Machine-learned estimates follow: all values approximate what the named method would give, and none is a calculation or measurement. Some random noise has been added.

Result for the nearest-neighbour configuration of the Cl-on-O substitution and C substituting for La in hexagonal La2O3, surrogate HSE06 level, pair stabilization energy (energy saved by combining two neutral defects into a neutral complex): about 0.13 eV.
Method: surrogate HSE06; property: pairing energy (isolated neutral defects minus neutral pair, positive if bound); structure: wurtzite GaN with the Au-on-Ga substitution sitting right next to substitutional C on the N site; value: 1.44 eV.
For the 1NN complex of one C atom in place of a host O atom with S on the O sublattice in hexagonal La2O3, the neutral-pair binding energy expected from surrogate HSE06 is about 0.1 eV.
This section concerns Mo at an interstitial site and one As atom in place of a host C atom side by side in 3C-SiC (remark: all defects neutral), whose pairwise binding energy in surrogate HSE06 is 0.51 eV.
With exchange and correlation described by surrogate HSE06, the defect binding energy (pair and separate parts all uncharged, positive means bound) for Sc2O3 (Ia-3) containing the Sb_O substitutional defect and In substituting for Sc as nearest neighbours is about 0.3 eV.
We consider Br at a site normally held by Se adjacent to one Cd atom in place of a host Zn atom in zinc-blende ZnSe, for which the surrogate HSE06 binding energy (energy released when two neutral defects form a neutral pair) is about 1.2 eV.
Modelling Sb on the Sr sublattice and substitutional Sc on the Sr site on neighbouring sites in tetragonal SrTiO3 with surrogate HSE06, one finds that the neutral-pair binding energy (positive when the pair is more stable than its separate neutral parts) is 0.26 eV.
[surrogate HSE06] The binding energy (neutral pair relative to its separate neutral parts, positive if bound) for the N_Te substitutional defect and Sc on the Cd sublattice on neighbouring sites in zinc-blende CdTe is 2.6 eV.
Surrogate HSE06 | an empty Ga lattice site in the first coordination shell of the Fe_i defect in GaP (F-43m) (remark: all defects neutral) | defect-defect binding energy | about 4.7 eV
With surrogate HSE06, the pair binding energy (energy of the isolated neutral defects minus that of the neutral pair) for the first-neighbour pair formed by the Ni interstitial and interstitial N in rhombohedral LaAlO3 is about 4.6 eV.
